Estimates, from a fitted model

ML-estimated elastic constant C12 [GPa]:
CuI2, 16
Na2ScBr5, 11
Ag0.97Au0.03, 90
B0.95Re0.05, 120
MgPt, 100
CuSc4 [Fm-3m], 49
Gd2(SeO4)3, 33
Ta0.57W0.43 [Im-3m], 180
TlSb4Cl23, 6.2
Mo0.58Rh0.42, 200
Y2SeO6, 100
Al0.768Ga0.032Co6.32W0.88, 170
Mg3Cr5, 41
CeHf6, 59
CuHo2S4, 53
CdB2, 90
Ti3As7, 51
Ba3.6Ca0.4As2.6, 25
Ta3Al7GeO20, 160
La0.1Ce0.9O1.9, 110
Si1.8603MoP0.2067, 120
YFePO, 90
AsCl5, 4.4
CMo, 220
Ag0.99Au0.01, 90
Al13Nb, 51
InSBr, 19
MnPdCu2 [Fm-3m], 120
AlTm4P3Mo2O21, 65
Te0.6Mo3Sb6.4, 74
La3HfF13, 63
LiMgF3, 52